Crystal  Symmetry  Theory  Predicted bandgap [eV]
Sr2PbI6  C2/m  ML-HSE06  3.8